| Crystal | Space group | Theory | Elastic stiffness constant C13 [GPa] |
|---|---|---|---|
| tetragonal LaNi2SnP | P4/nmm | ML-r2SCAN meta-GGA | 94 |
| hexagonal LaHfN3 | P63/mmc | ML-r2SCAN meta-GGA | 100 |
| monoclinic O5H8Ir10 | P21 | ML-r2SCAN+rVV10 | 136 |
| orthorhombic Co2IrAl2B2 | Cmmm | ML-r2SCAN meta-GGA | 158 |
| triclinic C5H12PtIN2S | P-1 | ML-r2SCAN+rVV10 | 8 |
| CaGe5Te6 | C2/m | ML-r2SCAN+rVV10 | 31 |
| trigonal NiPtO | P3221 | ML-r2SCAN meta-GGA | 141 |
| rhombohedral Ba2CaPt7Ga2 | R-3m | ML-r2SCAN meta-GGA | 82 |
| SrZr2Y2O | P4/mmm | ML-r2SCAN meta-GGA | 40 |
| trigonal Th2Sc3S4 | P-3m1 | ML-r2SCAN meta-GGA | 73 |
| orthorhombic RbHo2Ag3Te5 | Cmcm | ML-r2SCAN+rVV10 | 25 |
| orthorhombic In2TeS2 | Pbca | ML-r2SCAN+rVV10 | 13 |
| CrUS4 | Pbcn | ML-r2SCAN+U | 61 |
| Ge5Bi20Te14Se21 | R3 | ML-r2SCAN+rVV10 | 17 |
| orthorhombic RbGd2CuSe4 | Cmcm | ML-r2SCAN+rVV10 | 27 |
| Sn2Te3O8 | Cmcm | ML-r2SCAN meta-GGA | 18 |